{"compound": "ErCd2", "space_group": "#191", "method": "ML-r²SCAN", "interband imaginary permittivity ε″ at 1.5 eV": 18.7}
{"compound": "La4Ti2In3Rh3", "space_group": "#139", "method": "ML-r²SCAN", "interband imaginary permittivity ε″ at 1.5 eV": 25.0}
{"compound": "Ta10Ge7", "space_group": "#162", "method": "ML-r²SCAN", "interband imaginary permittivity ε″ at 1.5 eV": 27.0}
{"compound": "ZnPt2S3", "space_group": "#164", "method": "ML-r²SCAN", "interband imaginary permittivity ε″ at 1.5 eV": 15.2}
{"compound": "Pd3AgAu4", "space_group": "#12", "method": "ML-r²SCAN", "interband imaginary permittivity ε″ at 1.5 eV": 20.6}
{"compound": "LaZrGa2", "space_group": "#123", "method": "ML-r²SCAN", "interband imaginary permittivity ε″ at 1.5 eV": 29.6}
{"compound": "AlPd2Sb2", "space_group": "#129", "method": "ML-r²SCAN", "interband imaginary permittivity ε″ at 1.5 eV": 21.6}
{"compound": "Au4In2CN", "space_group": "#164", "method": "ML-r²SCAN", "interband imaginary permittivity ε″ at 1.5 eV": 22.3}
{"compound": "MoSi2Se", "space_group": "#36", "method": "ML-r²SCAN", "interband imaginary permittivity ε″ at 1.5 eV": 9.0}
{"compound": "Sr2Ga7Co7Ag3Mo14", "space_group": "#156", "method": "ML-r²SCAN", "interband imaginary permittivity ε″ at 1.5 eV": 32.5}
{"compound": "Y4V3Si", "space_group": "#25", "method": "ML-r²SCAN", "interband imaginary permittivity ε″ at 1.5 eV": 23.8}
{"compound": "Ca2Rh4CuAl3", "space_group": "P-4m2", "method": "ML-r²SCAN", "interband imaginary permittivity ε″ at 1.5 eV": 25.2}